Predictions of a model fitted to DFT

Compound  Functional  Remark  Result
Cmcm Ta₃N₅(001) deposited on Ibam SiSe₂(010)  ML-r2SCAN+rVV10 with HSE06 band edges  -  valence band discontinuity ΔE_v (positive if higher in Ta₃N₅) 1.55 eV
P1̄ HfZrO₄(101) [baddeleyite (-101)] deposited on Pnma GeS(100)  ML-r2SCAN+rVV10 with HSE06 band edges  -  valence band discontinuity ΔE_v (positive if higher in HfZrO₄) -2.89 eV
P42/mnm MnO2(100) on I41/amd ZrSiO4(100)  ML-r2SCAN+rVV10 with HSE06 band edges  -  valence band discontinuity ΔE_v (positive if higher in MnO₂) 0.83 eV
F4̄3m CdSe(110) deposited on Pnma SnSe(100)  ML-r2SCAN+rVV10 with HSE06 band edges  -  valence band discontinuity ΔE_v (positive if higher in CdSe) -1.03 eV
Fm3̄m KI(100) deposited on I4/m Ga₂Te₅(101)  ML-r2SCAN+rVV10 with HSE06 band edges  -  valence band discontinuity ΔE_v (positive if higher in KI) -1.15 eV
R3m InSe(0001) on Pnnm InS(100)  ML-r2SCAN+rVV10 with HSE06 band edges  -  valence band discontinuity ΔE_v (positive if higher in InSe) 1.57 eV
Fm3̄m LiF(100) deposited on Fm3̄m RbH(110)  ML-r2SCAN+rVV10 with HSE06 band edges  -  valence band discontinuity ΔE_v (positive if higher in LiF) -4.60 eV
Fm3̄m NaBr(100) deposited on P6₃/mmc CaIn₂P₂(101̄0), fit 2  ML-r2SCAN+rVV10 with HSE06 band edges  -  valence band discontinuity ΔE_v (positive if higher in NaBr) -4.42 eV
I4₁/amd YPO₄(110) deposited on C222₁ BaNb₂O₆(001)  ML-r2SCAN+rVV10 with HSE06 band edges  -  valence band discontinuity ΔE_v (positive if higher in YPO₄) -0.48 eV
P2₁/m PbTi₃O₇(001) deposited on P3̄c1 Mg₄Ta₂O₉(0001)  ML-r2SCAN+rVV10 with HSE06 band edges  -  valence band discontinuity ΔE_v (positive if higher in PbTi₃O₇) 0.90 eV
F-43m LuNiSb(110) on R-3m RbErS2(10-14)  ML-r2SCAN+rVV10 with HSE06 band edges  4f levels left out  valence band discontinuity ΔE_v (positive if higher in LuNiSb) 2.46 eV
I4/mmm Ba₃In₂O₆(001) deposited on Pm3̄m BaSnO₃(110)  ML-r2SCAN+rVV10 with HSE06 band edges  -  valence band discontinuity ΔE_v (positive if higher in Ba₃In₂O₆) 1.64 eV
Fm3̄m GeTe(110) deposited on P2₁3 FeSi(110)  ML-r2SCAN+rVV10 with HSE06 band edges  -  valence band discontinuity ΔE_v (positive if higher in GeTe) 0.64 eV
P3₁21 BaZnO₂(101̄0) deposited on P6₃/mmc Sc₂O₂S(0001)  ML-r2SCAN+rVV10 with HSE06 band edges  -  valence band discontinuity ΔE_v (positive if higher in BaZnO₂) -1.01 eV
P4̄m2 Ga₂AsP(001) [zincblende (100)] deposited on P3₂21 SiO₂(101̄0)  ML-r2SCAN+rVV10 with HSE06 band edges  -  valence band discontinuity ΔE_v (positive if higher in Ga₂AsP) 3.50 eV
I4/mmm KrF₂(112) deposited on I4̄2d CuAlSe₂(103)  ML-r2SCAN+rVV10 with HSE06 band edges  -  valence band discontinuity ΔE_v (positive if higher in KrF₂) -2.30 eV
C2/c LuNbO4(010) on F-43m CdS(111)B, fit 3  ML-r2SCAN+rVV10 with HSE06 band edges  -  valence band discontinuity ΔE_v (positive if higher in LuNbO₄) -2.39 eV
F4̄3m VFeSb(110) deposited on C2/m SrBi₂O₄(100)  ML-r2SCAN+rVV10 with HSE06 band edges  -  valence band discontinuity ΔE_v (positive if higher in VFeSb) 2.52 eV
R-3m Ba3As2O8(0001) on Cmcm Ta3N5(110)  ML-r2SCAN+rVV10 with HSE06 band edges  -  valence band discontinuity ΔE_v (positive if higher in Ba₃As₂O₈) -2.61 eV
R3̄m RbLuO₂(0001) deposited on 4H SiC(0001)B, fit 2  ML-r2SCAN+rVV10 with HSE06 band edges  -  valence band discontinuity ΔE_v (positive if higher in RbLuO₂) 1.22 eV
P2/c InTaO₄(111̄) deposited on Cmcm NaAlF₄(010)  ML-r2SCAN+rVV10 with HSE06 band edges  -  valence band discontinuity ΔE_v (positive if higher in InTaO₄) 2.15 eV
I4₁/amd TaBO₄(110) deposited on R3̄m NaScO₂(0001)  ML-r2SCAN+rVV10 with HSE06 band edges  -  valence band discontinuity ΔE_v (positive if higher in TaBO₄) -4.19 eV
F4̄3m InP(110) deposited on Fm3̄m Mg₂Sn(110)  ML-r2SCAN+rVV10 with HSE06 band edges  -  valence band discontinuity ΔE_v (positive if higher in InP) -1.26 eV
P-4m2 AlGaAs2(001) [zincblende (100)] on R-3c LaAlO3(01-12)  ML-r2SCAN+rVV10 with HSE06 band edges  -  valence band discontinuity ΔE_v (positive if higher in AlGaAs₂) 2.52 eV